{"compound": "a-HfO2–largely disordered CdTc interface, with 2 O/nm² at the interface", "method": "ML-r²SCAN", "remark": "a learned potential made the glass; this method failed a lab check", "Φm,eff [eV]": 4.39}
{"compound": "a-SiO2–Sb3Pd interface", "method": "ML-r²SCAN", "remark": "a learned potential made the glass; this method failed a lab check", "Φm,eff [eV]": 4.39}
{"compound": "Al3Ga on amorphous HfO2", "method": "ML-r²SCAN", "remark": "a learned potential made the glass; this method failed a lab check", "Φm,eff [eV]": 3.51}
{"compound": "crystalline WN on amorphous HfSiO4 with 2 O/nm² between them", "method": "ML-r²SCAN", "remark": "a learned potential made the glass; this method failed a lab check", "Φm,eff [eV]": 4.60}
{"compound": "a-HfO2–In3Zn interface", "method": "ML-r²SCAN", "remark": "a learned potential made the glass; this method failed a lab check", "Φm,eff [eV]": 3.92}
{"compound": "a-SiO2–crystalline ZrAlC2 interface", "method": "ML-r²SCAN", "remark": "a learned potential made the glass; this method failed a lab check", "Φm,eff [eV]": 3.58}
{"compound": "a-HfO2–Pb3Os interface, with 2 O/nm² at the interface", "method": "ML-r²SCAN", "remark": "a learned potential made the glass; this method failed a lab check", "Φm,eff [eV]": 4.47}
{"compound": "crystalline Ag3Pt on amorphous HfO2 with 7 O/nm² between them", "method": "ML-r²SCAN", "remark": "a learned potential made the glass; this method failed a lab check", "Φm,eff [eV]": 6.37}
{"compound": "a-ZrO2–Rh3Ti interface", "method": "ML-r²SCAN", "remark": "a learned potential made the glass; this method failed a lab check", "Φm,eff [eV]": 4.47}
{"compound": "crystalline TaTi on amorphous Al2O3", "method": "ML-r²SCAN", "remark": "a learned potential made the glass; this method failed a lab check", "Φm,eff [eV]": 3.81}
{"compound": "a-HfO2–AgRe interface, with 2 O/nm² at the interface", "method": "ML-r²SCAN", "remark": "a learned potential made the glass; this method failed a lab check", "Φm,eff [eV]": 4.51}
{"compound": "Os3Ru on amorphous HfO2 with 4.5 O/nm² between them", "method": "ML-r²SCAN", "remark": "a learned potential made the glass; this method failed a lab check", "Φm,eff [eV]": 4.96}
{"compound": "crystalline NbTaN2 on amorphous HfO2", "method": "ML-r²SCAN", "remark": "a learned potential made the glass; this method failed a lab check", "Φm,eff [eV]": 4.49}
{"compound": "a-HfO2–crystalline Ta3WN4 interface, with 4.5 O/nm² at the interface", "method": "ML-r²SCAN", "remark": "a learned potential made the glass; this method failed a lab check", "Φm,eff [eV]": 4.85}
{"compound": "a-HfO2–crystalline Nb3WC4 interface, with 7 O/nm² at the interface", "method": "ML-r²SCAN", "remark": "a learned potential made the glass; this method failed a lab check", "Φm,eff [eV]": 4.38}
{"compound": "a-SiO2–MnSc interface", "method": "ML-r²SCAN", "remark": "a learned potential made the glass; this method failed a lab check", "Φm,eff [eV]": 3.30}
{"compound": "largely disordered Tl3Ti on amorphous SiO2", "method": "ML-r²SCAN", "remark": "a learned potential made the glass; this method failed a lab check", "Φm,eff [eV]": 3.73}
{"compound": "crystalline Hf3TiN4 on amorphous ZrO2", "method": "ML-r²SCAN", "remark": "a learned potential made the glass; this method failed a lab check", "Φm,eff [eV]": 3.51}
{"compound": "a-HfO2–Nb3Cd interface", "method": "ML-r²SCAN", "remark": "a learned potential made the glass; this method failed a lab check", "Φm,eff [eV]": 3.71}
{"compound": "a-HfSiO4–Ca3Nb interface, with 4.5 O/nm² at the interface", "method": "ML-r²SCAN", "remark": "a learned potential made the glass; this method failed a lab check", "Φm,eff [eV]": 3.70}
{"compound": "a-HfO2–crystalline V3YN4 interface, with 7 O/nm² at the interface", "method": "ML-r²SCAN", "remark": "a learned potential made the glass; this method failed a lab check", "Φm,eff [eV]": 4.84}
{"compound": "a-HfO2–Pt3Cr interface, with 7 O/nm² at the interface", "method": "ML-r²SCAN", "remark": "a learned potential made the glass; this method failed a lab check", "Φm,eff [eV]": 5.86}
{"compound": "largely disordered W3Ba on amorphous HfO2", "method": "ML-r²SCAN", "remark": "a learned potential made the glass; this method failed a lab check", "Φm,eff [eV]": 3.34}
{"compound": "a-ZrO2–MnTi interface, with 7 O/nm² at the interface", "method": "ML-r²SCAN", "remark": "a learned potential made the glass; this method failed a lab check", "Φm,eff [eV]": 3.81}
{"compound": "a-HfO2–SrMn interface", "method": "ML-r²SCAN", "remark": "a learned potential made the glass; this method failed a lab check", "Φm,eff [eV]": 3.25}
{"compound": "a-Al2O3–crystalline HfZrN2 interface, with 2 O/nm² at the interface", "method": "ML-r²SCAN", "remark": "a learned potential made the glass; this method failed a lab check", "Φm,eff [eV]": 3.90}
{"compound": "a-ZrO2–crystalline Ta3Be interface", "method": "ML-r²SCAN", "remark": "a learned potential made the glass; this method failed a lab check", "Φm,eff [eV]": 3.70}
{"compound": "a-HfO2–crystalline RuAlN2 interface", "method": "ML-r²SCAN", "remark": "a learned potential made the glass; this method failed a lab check", "Φm,eff [eV]": 4.02}
{"compound": "a-HfO2–crystalline Cr3Pt interface", "method": "ML-r²SCAN", "remark": "a learned potential made the glass; this method failed a lab check", "Φm,eff [eV]": 4.26}
{"compound": "crystalline HfInN2 on amorphous HfO2 with 4.5 O/nm² between them", "method": "ML-r²SCAN", "remark": "a learned potential made the glass; this method failed a lab check", "Φm,eff [eV]": 4.44}
{"compound": "a-ZrO2–crystalline Ir3Mo interface", "method": "ML-r²SCAN", "remark": "a learned potential made the glass; this method failed a lab check", "Φm,eff [eV]": 4.70}
{"compound": "a-HfO2–Pt3Os interface", "method": "ML-r²SCAN", "remark": "a learned potential made the glass; this method failed a lab check", "Φm,eff [eV]": 4.92}